At the ML-r²SCAN with HSE06 band edges level, Si vacancy in Sc2Si3O9 (P63/m) (remark: further charges may be stable) shows a (0/−) acceptor level above the valence band of 2.54 eV.
At the ML-r²SCAN+rVV10 level, barium ytterbium selenide (BaYb2Se4) (No. 62) shows a predicted E_g of 0.00 eV.